Machine-learning estimates, not calculations

When Nb in place of one Be atom beside Li substituting for Be in wurtzite BeO is calculated with ML-predicted HSE06 (remark: shallow levels aren't counted), the ε(0/-1) above the valence band maximum is 7.24 eV.

When Si on B's site next to Ti on B's site in BN in F-43m is calculated with ML-HSE06 (remark: shallow levels aren't counted), the 0/-1 level, VBM-referenced is 5.58 eV.

We ran estimated HSE06 on Lu on Hf's site next to interstitial Co in monoclinic HfO2 (remark: shallow levels aren't counted) and found that its position of the -1/-2 level above the VBM is 5.31 eV.

When the As_P-V_In complex in zinc-blende InP in F-43m is calculated with ML-predicted HSE06 (remark: shallow levels aren't counted), the transition level for -1/-2 relative to the VBM is 0.83 eV.

We ran ML-predicted HSE06 on the Be_i-O_i pair in 4H-SiC in P63mc (remark: shallow levels aren't counted) and found that its transition level above valence band (0/-2) is 3.11 eV.

When As on N's site next to interstitial C in beta-Si3N4 in P63/m is calculated with ML-HSE06 (remark: shallow levels aren't counted), the ε(-1/-2) − E_V is 4.06 eV.

We ran ML-HSE06 on a complex of a barium atom occupying a germanium site and substitutional lithium on the germanium sublattice in quartz-type GeO2 (remark: shallow levels aren't counted) and found that its -2/-3 ionization level above the VBM is 3.9 eV.

We ran ML-HSE06 on a nearest-neighbor pair of a Mn_Hf substitution and Be on the Si site in zircon-type HfSiO4 (remark: shallow levels aren't counted) and found that its (0/-1) level measured from the valence band maximum is 1.41 eV.

When an empty In lattice site and a single Mn atom replacing In side by side in bixbyite In2O3 is calculated with ML-estimated HSE06 (remark: shallow levels aren't counted), the location of ε(0/-1) above the valence band edge is 1.98 eV.

We ran estimated HSE06 on the nearest-neighbour pair of a single Mo atom replacing Zn and interstitial Ni in zinc-blende ZnTe (remark: shallow levels aren't counted) and found that its +2/+1 level, VBM-referenced is 0.29 eV.

When Fe at a site normally held by Ga and Fe at a site normally held by Ga on neighbouring sites in β-Ga2O3 is calculated with estimated HSE06 (remark: shallow levels aren't counted), the transition level above valence band (+1/0) is 0.67 eV.

We ran surrogate HSE06 on the V_Si-Be_i complex in c-Si (remark: shallow levels aren't counted) and found that its ε(+1/0) − E_V is 0.35 eV.

We ran ML-predicted HSE06 on yttrium in place of one titanium atom beside selenium replacing an oxygen atom in anatase TiO2 (remark: shallow levels aren't counted) and found that its transition level above valence band (+5/+3) is 1.43 eV.

When Ga on W's site next to Zr on W's site in 2H-WSe2 in P63/mmc is calculated with estimated HSE06 (remark: shallow levels aren't counted), the transition level above valence band (-1/-2) is 0.97 eV.

We ran surrogate HSE06 on a carbon interstitial beside a beryllium atom at an interstitial site in zinc-blende SiGe (an ordered alloy) (remark: shallow levels aren't counted) and found that its +1/0 charge-state transition energy above the VBM is 0.07 eV.

We ran ML-predicted HSE06 on the Na_Al-Zr_Al pair in wurtzite AlN in P63mc (remark: shallow levels aren't counted) and found that its E(0/-1) − E_VBM is 1.24 eV.

When an extra, interstitial H atom beside Ge at a Ga site in zinc-blende GaP is calculated with ML-estimated HSE06 (remark: shallow levels aren't counted), the transition level above valence band (+2/0) is 0.68 eV.

We ran estimated hybrid DFT (HSE06) on a pair made of a vanadium interstitial defect and a S atom occupying an O lattice site in alpha-quartz silica (remark: shallow levels aren't counted) and found that its acceptor ionization energy (0/−1) is 6.54 eV.

We ran ML-estimated HSE06 on interstitial Fe beside a Cd atom occupying a Ga site in wurtzite GaN (remark: shallow levels aren't counted) and found that its position of the 0/-1 level above the VBM is 3.18 eV.

When the Al_Zr-Si_Zr pair in monoclinic ZrO2 is calculated with ML-HSE06 (remark: shallow levels aren't counted), the ε(-1/-3) referenced to the valence band edge is 5.05 eV.

When a S_O substitution paired with a Ti_Al substitution in theta-Al2O3 is calculated with estimated HSE06 (remark: shallow levels aren't counted), the E(0/-1) − E_VBM is 5.51 eV.

When Ag on Si's site next to interstitial Na in sinoite (Si2N2O) is calculated with ML-HSE06 (remark: shallow levels aren't counted), the energy of the +1/0 transition above the valence band top is 0.49 eV.

We ran ML-estimated HSE06 on the Ag_Zn-Li_i complex in cubic ZnS (remark: shallow levels aren't counted) and found that its transition level above valence band (+1/0) is 0.15 eV.

When Zr occupying one Hf site as a nearest neighbour of substitutional Na on the Hf site in HfZrO4 in Pc (an ordered alloy) is calculated with ML-estimated HSE06 (remark: shallow levels aren't counted), the position of the 0/-1 level above the VBM is 1.01 eV.